{"formula": "AlP1−xSbx (x = 0.1875)–ZnxMg1−xSe (x = 0.5625) heterointerface, coherently strained to (001)-oriented GaP", "xc": "ML-HSE06 with spin–orbit coupling", "remark": "this method failed a lab check", "valence band offset E_v(first layer) − E_v(second layer) [eV]": 0.93}
{"formula": "In0.1875Al0.8125As0.875Sb0.125/AlAs0.5625Sb0.4375 on In0.25Al0.75As(001)", "xc": "ML-HSE06 with spin–orbit coupling", "remark": "this method failed a lab check", "valence band offset E_v(first layer) − E_v(second layer) [eV]": -0.29}
{"formula": "Si1−xGex (x = 0.3125)–Si1−xGex (x = 0.71875) heterointerface, coherently strained to (110)-oriented Ge", "xc": "ML-HSE06 with spin–orbit coupling", "remark": "this method failed a lab check", "valence band offset E_v(first layer) − E_v(second layer) [eV]": -0.22}
{"formula": "InSb/In0.1875Al0.375Ga0.4375N on ZnO(0001)", "xc": "ML-HSE06 with spin–orbit coupling", "remark": "this method failed a lab check", "valence band offset E_v(first layer) − E_v(second layer) [eV]": 2.23}
{"formula": "InxGa1−xAs (x = 0.875)–InxAl1−xAs (x = 0.375) heterointerface, coherently strained to (001)-oriented InP", "xc": "ML-HSE06 with spin–orbit coupling", "remark": "this method failed a lab check", "valence band offset E_v(first layer) − E_v(second layer) [eV]": 0.39}
{"formula": "In0.5Ga0.5As/AlAs0.5Sb0.5 on GaSb(001)", "xc": "ML-HSE06 with spin–orbit coupling", "remark": "this method failed a lab check", "valence band offset E_v(first layer) − E_v(second layer) [eV]": 0.17}
{"formula": "HgxCd1−xTe (x = 0.6875)–InAs1−xPx (x = 0.25) heterointerface, coherently strained to (001)-oriented GaSb", "xc": "ML-HSE06 with spin–orbit coupling", "remark": "this method failed a lab check", "valence band offset E_v(first layer) − E_v(second layer) [eV]": 0.52}
{"formula": "Si1−xGex (x = 0.96875)–CdxMg1−xS (x = 0.125) heterointerface, coherently strained to (110)-oriented Ge", "xc": "ML-HSE06 with spin–orbit coupling", "remark": "this method failed a lab check", "valence band offset E_v(first layer) − E_v(second layer) [eV]": 2.54}
{"formula": "GaAs1−xPx (x = 0.6875)–GaAs1−xPx (x = 0.5625) heterointerface, coherently strained to (110)-oriented GaAs", "xc": "ML-HSE06 with spin–orbit coupling", "remark": "this method failed a lab check", "valence band offset E_v(first layer) − E_v(second layer) [eV]": -0.03}
{"formula": "InxAl1−xSb (x = 0.875)–InAs1−xPx (x = 0.9375) heterointerface, coherently strained to (110)-oriented AlSb", "xc": "ML-HSE06 with spin–orbit coupling", "remark": "this method failed a lab check", "valence band offset E_v(first layer) − E_v(second layer) [eV]": 0.98}
{"formula": "In0.1875Ga0.8125As0.6875Sb0.3125–AlAs heterointerface, coherently strained to (110)-oriented GaAs", "xc": "ML-HSE06 with spin–orbit coupling", "remark": "this method failed a lab check", "valence band offset E_v(first layer) − E_v(second layer) [eV]": 1.18}
{"formula": "ZnSe–Zn0.5625Mg0.4375S0.125Se0.875 heterointerface, coherently strained to (001)-oriented Zn0.8125Mg0.1875Se", "xc": "ML-HSE06 with spin–orbit coupling", "remark": "this method failed a lab check", "valence band offset E_v(first layer) − E_v(second layer) [eV]": 0.44}
{"formula": "Ge0.9375Sn0.0625/GaAs0.5625P0.4375 on Si0.6875Ge0.3125(001)", "xc": "ML-HSE06 with spin–orbit coupling", "remark": "this method failed a lab check", "valence band offset E_v(first layer) − E_v(second layer) [eV]": 0.98}
{"formula": "InxAl1−xAs (x = 0.6875)–InxGa1−xP (x = 0.125) heterointerface, coherently strained to (110)-oriented In0.875Al0.125P", "xc": "ML-HSE06 with spin–orbit coupling", "remark": "this method failed a lab check", "valence band offset E_v(first layer) − E_v(second layer) [eV]": 0.18}
{"formula": "GaAs–In0.1875Al0.8125As0.125P0.875 heterointerface, coherently strained to (110)-oriented Al0.375Ga0.625As0.75P0.25", "xc": "ML-HSE06 with spin–orbit coupling", "remark": "this method failed a lab check", "valence band offset E_v(first layer) − E_v(second layer) [eV]": 0.91}
{"formula": "MgS1−xTex (x = 0.5625)–InP heterointerface, coherently strained to (110)-oriented InAs", "xc": "ML-HSE06 with spin–orbit coupling", "remark": "this method failed a lab check", "valence band offset E_v(first layer) − E_v(second layer) [eV]": -0.64}